Estimated by a model fitted to DFT

| crystal | case | method | result |
|---|---|---|---|
| monoclinic HfO<sub>2</sub> | (Se<sub>O</sub> + Mg<sub>Hf</sub>) complex | ML-predicted HSE06 hybrid DFT | E<sub>bind</sub> (isolated defects minus complex) for neutral pair from neutral constituents 3.29 eV |
| 3C-CSi | migration of the magnesium interstitial, q = +2 | ML-predicted r2SCAN meta-GGA | migration barrier 2.54 eV |